Properties predicted by machine learning for materials that may not exist (not simulated directly)

We ran ML-r²SCAN on Pt2InAl2 in Pn-3m and found that its 550 nm reflectance is 61.4 %.
When Y2SiZn4Al3 in P-4m2 is calculated with ML-r²SCAN, the 550 nm reflectance is 58.1 %.
We ran ML-r²SCAN on ZrSnS2 in P63/mmc and found that its 550 nm reflectance is 39.3 %.
We ran ML-r²SCAN on PtIr3Ge in I4mm and found that its 550 nm reflectance is 64.0 %.
We ran ML-r²SCAN on ScMgCr2Ga2 in P-3m1 and found that its 550 nm reflectance is 50.9 %.
When LaNi3Al2 in Imma is calculated with ML-r²SCAN, the 550 nm reflectance is 50.6 %.
We ran ML-r2SCAN+rVV10 on LaCaSn2Bi in Imm2 and found that its 550 nm reflectance is 50.8 %.
When La3Zr2TaIn7Ag4 in P-6m2 is calculated with ML-r²SCAN, the 550 nm reflectance is 52.8 %.
When HfSc2Mo2Rh17 in P-1 is calculated with ML-r²SCAN, the 550 nm reflectance is 68.9 %.
When Zr12GaCuPd4 in C2/m is calculated with ML-r²SCAN, the 550 nm reflectance is 59.6 %.
When Y4Sc3Fe in Cmmm is calculated with ML-r²SCAN, the 550 nm reflectance is 50.1 %.
We ran ML-r²SCAN on Au4Mg3 in I4/mmm and found that its 550 nm reflectance is 80.1 %.
We ran ML-r²SCAN on Ta4AuNbC2 in P-6m2 and found that its 550 nm reflectance is 51.4 %.
We ran ML-r²SCAN on YGa3Si in P4mm and found that its 550 nm reflectance is 65.6 %.
When BaSr5 in P6/mmm is calculated with ML-r²SCAN, the 550 nm reflectance is 67.5 %.
When Ag6Cu16Si7 in Fm-3m is calculated with ML-r²SCAN, the 550 nm reflectance is 58.0 %.
We ran ML-r²SCAN on La6Ir8PdRu2 in Pnma and found that its 550 nm reflectance is 57.5 %.
We ran ML-r²SCAN on SrF6Zn6 in Immm and found that its 550 nm reflectance is 44.6 %.
When Zn2Cr3Ni3Ir3Rh in Amm2 is calculated with ML-r²SCAN, the 550 nm reflectance is 63.7 %.
When Ge5Sn3O in P63/mcm is calculated with ML-r²SCAN, the 550 nm reflectance is 57.5 %.
We ran ML-r²SCAN on IrNiZn4 in C2/m and found that its 550 nm reflectance is 53.4 %.
When Mn3Al3CoNi in P1 is calculated with ML-r²SCAN, the 550 nm reflectance is 51.2 %.
We ran ML-r²SCAN on Ba3Mg4Zn2Cu2Pt3 in P4/mmm and found that its 550 nm reflectance is 53.9 %.
We ran ML-r²SCAN on AgSeF in Pmn21 and found that its 550 nm reflectance is 41.8 %.